Estimated by a model fitted to DFT

{"compound": "germanium", "system": "Au(Ge)-Ga(Ge) associate", "method": "estimated DFT-HSE06", "binding energy of the complex (energy cost of separating the pair) for (Au(Ge)-Ga(Ge))²⁻ formed from Au(Ge)⁻ + Ga(Ge)⁻ [eV]": 0.04}
{"compound": "diamond cubic Si", "space_group": "Fd-3m", "system": "Pt on Si's site next to interstitial vanadium (V, which isn't a vacancy)", "method": "surrogate DFT-HSE06", "binding energy of the complex (energy cost of separating the pair) for (Pt(Si)-vanadiumᵢ)²⁺ formed from Pt(Si)⁰ + vanadiumᵢ²⁺ [eV]": 0.85}